# Approximate values from a learned model for materials that may not exist (not first-principles results)

[ML-r²SCAN+rVV10] Ir(001)–B-ended ZrB2(0001) interface (remark: this method failed a lab check): contact angle (CA) = 51 degrees
[ML-r²SCAN+rVV10] Fe(110) on PtSi(011) (MnP structure) (remark: this method failed a lab check): contact angle (CA) = 77 degrees
[ML-r²SCAN+rVV10] RuAl(110) on SrO(001) (rock salt structure) (remark: this method failed a lab check): contact angle (CA) = 128 degrees
[ML-r²SCAN+rVV10] Zn(0001)–B-ended HfB2(0001) interface (remark: this method failed a lab check): contact angle (CA) = 0 degrees
[ML-r²SCAN+rVV10] CuAu(101)–Ta-ended tungsten carbide-type TaN(10−12) interface (remark: this method failed a lab check): contact angle (CA) = 0 degrees
[ML-r²SCAN+rVV10] Re(0001)–Li2SiO3(100) interface (remark: this method failed a lab check): contact angle (CA) = 144 degrees
[ML-r²SCAN+rVV10] Al3Sc(111)–MoSi2(001) interface (remark: this method failed a lab check): contact angle (CA) = 35 degrees
[ML-r²SCAN+rVV10] Cd(0001)–MoO2(100) interface (remark: this method failed a lab check): contact angle (CA) = 31 degrees
[ML-r²SCAN+rVV10] Ga(010)–Si2N2O(110) interface (remark: this method failed a lab check): contact angle (CA) = 83 degrees
[ML-r²SCAN+rVV10] CuZn(110)–KTaO3(110) interface (remark: this method failed a lab check): contact angle (CA) = 125 degrees
[ML-r²SCAN+rVV10] CuZn(110)–LaInO3(010) interface (remark: this method failed a lab check): contact angle (CA) = 73 degrees
[ML-r²SCAN+rVV10] Sr(001) on Ga2O3(100) (β-gallia structure) (remark: this method failed a lab check): contact angle (CA) = 2 degrees
[ML-r²SCAN+rVV10] La(111) on SnO2(110) (rutile structure) (remark: this method failed a lab check): contact angle (CA) = 2 degrees
[ML-r²SCAN+rVV10] Rh(111) on O-ended PtCoO2(0001) (delafossite structure) (remark: this method failed a lab check): contact angle (CA) = 79 degrees
[ML-r²SCAN+rVV10] Ni(001) on ZnTiO3(0001) (ilmenite structure) (remark: this method failed a lab check): contact angle (CA) = 120 degrees
[ML-r²SCAN+rVV10] Y(0001)–C-ended MoC(0001) interface (remark: this method failed a lab check): contact angle (CA) = 0 degrees
[ML-r²SCAN+rVV10] Pt(111)–Zr-ended ZrB2(0001) interface (remark: this method failed a lab check): contact angle (CA) = 0 degrees
[ML-r²SCAN+rVV10] CuZn(110)–corundum-type Al2O3(0001) interface (remark: this method failed a lab check): contact angle (CA) = 107 degrees
[ML-r²SCAN+rVV10] Pt3Sn(111) on LiYF4(112) (scheelite structure) (remark: this method failed a lab check): contact angle (CA) = 137 degrees
[ML-r²SCAN+rVV10] Mg(0001)–anatase-type TiO2(101) interface (remark: this method failed a lab check): contact angle (CA) = 45 degrees
[ML-r²SCAN+rVV10] Ba(110)–corundum-type In2O3(11−20) interface (remark: this method failed a lab check): contact angle (CA) = 0 degrees
[ML-r²SCAN+rVV10] Mg(0001)–Sr-ended SrHfO3(010) interface (remark: this method failed a lab check): contact angle (CA) = 84 degrees
[ML-r²SCAN+rVV10] Cd(0001)–GaN(11−20) interface (remark: this method failed a lab check): contact angle (CA) = 5 degrees
[ML-r²SCAN+rVV10] Ir(111)–BeAl2O4(101) interface (remark: this method failed a lab check): contact angle (CA) = 125 degrees